1. cubic LaS(100)/cubic Rb2TeCl6(111), lattice match 2: ML-r²SCAN+rVV10 (remark: this method failed a lab check) work of separation 1.11 J m⁻²
2. cubic LaSn3(110)/rhombohedral BaGeF6(11-20): ML-r²SCAN+rVV10 (remark: this method failed a lab check) work of separation 0.47 J m⁻²
3. monoclinic NbSb2(20-1)/L12 CuAu3(111): ML-r²SCAN+rVV10 (remark: this method failed a lab check) work of separation 1.75 J m⁻²
4. orthorhombic FeAl6(111)/cubic GaSb(111)A: ML-r²SCAN+rVV10 (remark: this method failed a lab check) work of separation 1.53 J m⁻²
5. cubic LaZn(100)/4H SiC(11-20): ML-r²SCAN+rVV10 (remark: this method failed a lab check) work of separation 3.08 J m⁻²
6. rhombohedral Th3N4(0001)/rhombohedral Al4C3(0001), lattice match 2: ML-r²SCAN+rVV10 (remark: this method failed a lab check) work of separation 1.08 J m⁻²
7. trigonal Ge2Sb2Te5(0001)/rhombohedral Bi3Se4(0001): ML-r²SCAN+rVV10 (remark: this method failed a lab check) work of separation 0.33 J m⁻²
8. tetragonal CuAl2(110)/cubic CaO(100), lattice match 2: ML-r²SCAN+rVV10 (remark: this method failed a lab check) work of separation 1.05 J m⁻²